Formula & Space group & Theory & Remark & Minimum lattice thermal conductivity [W/(m K)] \\
\hline
Zr$_7$ScZn$_8$W$_4$ & C2/m & ML-r2SCAN meta-GGA & probably metallic, and in good metals electrons carry most of the heat & 0.800 \\
IrAgGa$_2$Au & I-4m2 & ML-r2SCAN meta-GGA & probably metallic, and in good metals electrons carry most of the heat & 0.636 \\
La2Cu5Ag5 & Pmmm & ML-r2SCAN meta-GGA & probably metallic, and in good metals electrons carry most of the heat & 0.628 \\
In$_2$GeSe$_5$ & P2$_1$/c & ML-r2SCAN meta-GGA & - & 0.350 \\